# Machine-learning estimates (not simulated directly)

compound & space group & system & functional & remark & result \\
\hline
TiPtP & P2$_1$/m, #11 & - & ML-r²SCAN & - & absorption of a small sphere in water (700 to 1350 nm) 4.60 μm²/μm³ \\
Ca$_3$TiN$_3$ & Cmcm, #63 & - & ML-r²SCAN & - & highest longitudinal phonon frequency at gamma 778 cm-1 \\
La$_2$ScCrW$_2$O$_{12}$ & P$\bar{3}$1c, #163 & - & ML-r2SCAN+U & - & lead of parallel spins over the best other order 0 meV per magnetic atom \\
Sc$_2$ZnGe$_3$PtRh$_2$ & P$\bar{6}$2m, #189 & - & ML-r²SCAN & - & states at Fermi level 0.428 per eV per atom \\
LaV(AsO$_4$)$_2$ & C2, #5 & - & ML-r2SCAN+U & - & predicted gap slope with log volume 0.14 eV \\
YSO$_4$ & C2/c, #15 & - & ML-HSE & - & electronic polarisability 7.5 Å³ per formula unit \\
NiPdCoAl & F$\bar{4}$3m, #216 & - & ML-r²SCAN & - & interband ε2 (1 eV) 24.7 \\
Mn4Si3Os9C3 & Fmmm & - & ML-r²SCAN & - & reflectance (550 nm) 52.1 % \\
Sr2MnZrO6 & I4/m & at 300 K & ML-r2SCAN+U & - & lattice thermal diffusivity 1.53 mm²/s \\
CdS0.3125Se0.6875/In0.375Al0.625Sb on CdSe(001) & - & - & ML-HSE06+SOC & - & predicted second layer's gap 1.19 eV \\
Tb$_2$Ge$_2$Ni$_{15}$ & R$\bar{3}$m, #166 & - & ML-r²SCAN & 4f moments left out & magnetisation 0.249 T \\
La$_3$Mg$_3$As$_6$P$_4$ & P1, #1 & - & ML-r2SCAN+rVV10 & - & density 4.77 g/cm³ \\